Task: estimate the ML-r²SCAN+U result for FeTiTeO6 (space group C2/c).
Answer: maximum local spin magnetic moment μ_spin within a sphere 3.60 μ_B

Q: What does ML-r²SCAN+U give for LiMnNbCo5O12 (space group C2/c)?
A: The maximum local spin magnetic moment μ_spin within a sphere is 2.92 μ_B.

Task: estimate the ML-DFT-r2SCAN result for Ti3Fe2Al (space group P4/mmm).
Answer: maximum local spin magnetic moment μ_spin within a sphere 1.71 μ_B

Task: estimate the ML-r²SCAN+U result for BaSrCoCrO6 (space group R3m).
Answer: maximum local spin magnetic moment μ_spin within a sphere 2.48 μ_B